Estimates from a network trained on simulations for known or invented materials (not calculations)

formula & method & remark & electron Schottky barrier [eV] \\
\hline
MoNi4 on Si(001), with segregated P & ML-r2SCAN with HSE06 band edges & this method failed a lab check & 0.49 \\